{"compound": "NiIrCl5", "space_group": "C2/m", "method": "ML-r2SCAN+U+rVV10", "m_e* [m₀]": 7.1}
{"compound": "(011) Ag3SnCl8 surface", "space_group": "C222", "method": "ML-r2SCAN+rVV10", "E_vac − E_F [eV]": 6.54}
{"compound": "ordered Al0.4Ga0.6Sn1.8Ge1.2", "space_group": "Imm2", "method": "ML-r²SCAN", "elastic shear modulus [GPa]": 28.1}
{"compound": "Y7MoSi8O28", "space_group": "P1", "system": "temp. 300 K", "method": "ML-r²SCAN", "lattice thermal conductivity without isotope scattering [W m⁻¹ K⁻¹]": 4.9}
{"compound": "La6YMg2", "space_group": "Fmmm", "method": "ML-r²SCAN", "free-carrier plasma frequency [eV]": 2.79}
{"compound": "NaAu17", "space_group": "Fd-3m", "method": "ML-r²SCAN", "formation energy [eV atom⁻¹]": -0.05}
{"compound": "Ag3NbS4", "space_group": "Pbam", "method": "ML-G0W0 with spin-orbit coupling", "predicted bandgap energy [eV]": 2.43}
{"compound": "Cu", "space_group": "Fm-3m", "system": "dilute Y solute", "method": "ML-r²SCAN", "solution energy E_sol (elemental solute reference) [eV]": 1.07}